Output of a DFT surrogate for materials that may not exist (not simulated directly)

LiZnSiPN4 (I-4) / ML-r2SCAN / electronic permittivity by r2SCAN 4.5
Mg(0001) deposited on Ga2O3(11−20) (corundum type) / ML-r2SCAN+rVV10 (remark: this method failed a lab check) / work of separation 1.9 J/m²
willemite-type Zn2GeO4 / ML-r2SCAN (remark: without LO-TO splitting) / highest zone-center phonon frequency 823 cm-1
Sn2AgAl5Ta2 (P4mm, no. 99) / ML-r2SCAN / estimated band gap 0.0 eV
Zr5S (C2/m, no. 12), (201) facet / ML-r2SCAN / work function 3.6 eV
glassy O0.41Se0.37N0.22 (2.353 g/cm3) / ML-r2SCAN (remark: a learned potential made the glass) / static dielectric constant 11
film of As(0001) on SiC2N4(100) / ML-r2SCAN+rVV10 with HSE06 band edges (remark: this method failed a lab check) / electron barrier 3.0 eV
GaHfSi14Te8 (R3m, no. 160) / ML-HSE06 / estimated band gap 0.0 eV